Within ML-DFT-r2SCAN, LiYTiO₄ in P2₁/c is found to have an average electron effective mass of 2.41 m0.